ML estimates (not first-principles results).

PtS<sub>2</sub> monolayer supported on Mo(111)
functional: ML-r2SCAN+rVV10 with HSE06 band edges
remark: this method failed a lab check
electron barrier: 1.7 eV

monolayer BiOI on Ag(100)
functional: ML-r2SCAN+rVV10 with HSE06 band edges
remark: this method failed a lab check
electron barrier: -0.6 eV

monolayer PtTe2 on Pd(111)
functional: ML-r2SCAN+rVV10 with HSE06 band edges
remark: this method failed a lab check
electron barrier: 1.0 eV

monolayer PtS2 on Sn(100)
functional: ML-r2SCAN+rVV10 with HSE06 band edges
remark: this method failed a lab check
electron barrier: 0.8 eV

h-BN monolayer supported on AuIn<sub>2</sub>(111)
functional: ML-r2SCAN+rVV10 with HSE06 band edges
remark: this method failed a lab check
electron barrier: 2.7 eV

monolayer MoSSe (S side down) on Ca2N
functional: ML-r2SCAN+rVV10 with HSE06 band edges
remark: this method failed a lab check
electron barrier: 0.4 eV

monolayer InSe on Ni(110)
functional: ML-r2SCAN+rVV10 with HSE06 band edges
remark: this method failed a lab check
electron barrier: 0.5 eV

SnS<sub>2</sub> monolayer supported on TaC(100)
functional: ML-r2SCAN+rVV10 with HSE06 band edges
remark: this method failed a lab check
electron barrier: 0.1 eV